Machine-learning estimates for possibly hypothetical materials (not calculations):

At the ML-r2SCAN level, TiTa3(VO4)6 [R3] shows a basal-plane hole effective mass of 10.7 mₑ.
At the ML-r2SCAN level, BaGe(PO4)2 [P4mm] shows a basal-plane hole effective mass of 1.88 mₑ.
According to ML-r2SCAN, RbLaC8O8 [R3m] has a basal-plane hole effective mass of 7.9 mₑ.
According to ML-r2SCAN, CaCdSeS [P3m1] has a basal-plane hole effective mass of 1.11 mₑ.
According to ML-r2SCAN+rVV10, Na3Ca3AlSb4 [P6_3mc] has a basal-plane hole effective mass of 0.89 mₑ.
At the ML-r2SCAN level, MgCdS2 [P3m1] shows a basal-plane hole effective mass of 1.13 mₑ.
According to ML-r2SCAN+rVV10, Fr4Rb2Tl3Pd2I13 [P6_3/m] has a basal-plane hole effective mass of 2.74 mₑ.
According to ML-r2SCAN+rVV10, BaCu2Se2 [I4/mmm] has a basal-plane hole effective mass of 0.89 mₑ.
According to ML-r2SCAN+U, Sr4TaPO9 [P-3c1] has a basal-plane hole effective mass of 3.4 mₑ.
According to ML-r2SCAN+rVV10, RbPbYF6 [P312] has a basal-plane hole effective mass of 6.7 mₑ.
According to ML-r2SCAN, Zr6GeO2F22 [P6_3mc] has a basal-plane hole effective mass of 22.6 mₑ.
At the ML-r2SCAN level, LiNaPtF6 [P312] shows a basal-plane hole effective mass of 15.0 mₑ.
According to ML-r2SCAN, Tb2AsPO6 [R3m] has a basal-plane hole effective mass of 3.9 mₑ.
According to ML-r2SCAN, Na5TbMo4O16 [I4_1/a] has a basal-plane hole effective mass of 12.5 mₑ.
At the ML-r2SCAN level, Na3VO4 [P-421c] shows a basal-plane hole effective mass of 12.4 mₑ.
At the ML-r2SCAN level, Pb2Mn2OSe2F2 [I4/mmm] shows a basal-plane hole effective mass of 0.81 mₑ.
According to ML-r2SCAN+U, MgCr5O8 [I-4m2] has a basal-plane hole effective mass of 5.7 mₑ.
According to ML-r2SCAN+rVV10, Rb2K2CdSb2 [R-3m] has a basal-plane hole effective mass of 2.68 mₑ.
At the ML-r2SCAN level, Hf6SnO2F22 [P6_3mc] shows a basal-plane hole effective mass of 17.0 mₑ.
According to ML-r2SCAN+rVV10, Fr3Ca2Br7 [I4/mmm] has a basal-plane hole effective mass of 4.7 mₑ.
At the ML-r2SCAN level, KMg(CO3)F [P-62m] shows a basal-plane hole effective mass of 4.7 mₑ.
At the ML-r2SCAN+rVV10 level, Cs6Lu2Ge2Te9 [R-3] shows a basal-plane hole effective mass of 2.88 mₑ.
According to ML-r2SCAN, CaNbVO6 [P-31c] has a basal-plane hole effective mass of 3.5 mₑ.
At the ML-r2SCAN level, CsLiH2Cl4 [I422] shows a basal-plane hole effective mass of 4.0 mₑ.
According to ML-r2SCAN+rVV10, Li6SeS2I6Cl12 [P-31m] has a basal-plane hole effective mass of 2.52 mₑ.
At the ML-r2SCAN level, Li7NpO6 [R3] shows a basal-plane hole effective mass of 21.8 mₑ.
At the ML-r2SCAN level, Th2Nb6O19 [P6_3/mcm] shows a basal-plane hole effective mass of 5.3 mₑ.
At the ML-r2SCAN+rVV10 level, SiBrClF [R3m] shows a basal-plane hole effective mass of 2.93 mₑ.
At the ML-r2SCAN level, K3AgCu2H6 [P-3m1] shows a basal-plane hole effective mass of 1.92 mₑ.
According to ML-r2SCAN+rVV10, SrB2S4 [R-3c] has a basal-plane hole effective mass of 1.67 mₑ.
According to ML-r2SCAN, AlCoSO6 [P3] has a basal-plane hole effective mass of 9.3 mₑ.
According to ML-r2SCAN, KCsF2 [R-3m] has a basal-plane hole effective mass of 5.9 mₑ.